At the ML-DFT (r2SCAN) level, rhombohedral BaCN₂ in R3̄m shows an electronic permittivity of 3.15.